ML-r²SCAN with HSE06 band edges predicts that Cd on BP(001) (remark: this method failed a lab check) has an n-type Schottky barrier of 1.24 eV.

ML-r²SCAN with HSE06 band edges predicts that W2B on AlSb(001) (remark: this method failed a lab check) has an n-type Schottky barrier of 0.93 eV.

ML-r²SCAN with HSE06 band edges gives Ti3Cu4 on an AlGaN2(000-1) substrate (remark: this method failed a lab check) an n-type Schottky barrier of 1.40 eV.

ML-r²SCAN with HSE06 band edges gives IrSn2 on a diamond(110) substrate (remark: this method failed a lab check) an n-type Schottky barrier of 4.22 eV.

ML-r²SCAN with HSE06 band edges gives Ca2In on an AlN(0001) substrate (remark: this method failed a lab check) an n-type Schottky barrier of 2.40 eV.

ML-r²SCAN with HSE06 band edges predicts that ScP on a BeTe(110) substrate (remark: this method failed a lab check) has an n-type Schottky barrier of 1.62 eV.

ML-r²SCAN with HSE06 band edges predicts that Au3In on a Ge(110) substrate (remark: this method failed a lab check) has an n-type Schottky barrier of 0.70 eV.

ML-r²SCAN with HSE06 band edges gives TiCu2Al on Si(110), with segregated N (remark: this method failed a lab check) an n-type Schottky barrier of 0.36 eV.

ML-r²SCAN with HSE06 band edges predicts that RhPb2 on an AlGaAs2(110) substrate (remark: this method failed a lab check) has an n-type Schottky barrier of 0.98 eV.

ML-r²SCAN with HSE06 band edges predicts that ScCu2Ga on a 6H-SiC(000-1) substrate (remark: this method failed a lab check) has an n-type Schottky barrier of 0.90 eV.

ML-r²SCAN with HSE06 band edges gives ScP on diamond(111) (remark: this method failed a lab check) an n-type Schottky barrier of 4.05 eV.

ML-r²SCAN with HSE06 band edges predicts that VSb2 on ZnSe(110) (remark: this method failed a lab check) has an n-type Schottky barrier of 1.15 eV.

ML-r²SCAN with HSE06 band edges predicts that SrVO3 on a F-terminated diamond(111) substrate (remark: this method failed a lab check) has an n-type Schottky barrier of 0.82 eV.

ML-r²SCAN with HSE06 band edges predicts that GdSi2 on AlN(000-1) (remark: this method failed a lab check; 4f levels left out) has an n-type Schottky barrier of 2.84 eV.

ML-r²SCAN with HSE06 band edges predicts that Pd3Sn on a Si(111) substrate, with segregated Se (remark: this method failed a lab check) has an n-type Schottky barrier of 0.45 eV.

ML-r²SCAN with HSE06 band edges predicts that SrGe on a ZnO(000-1) substrate (remark: this method failed a lab check) has an n-type Schottky barrier of -0.01 eV.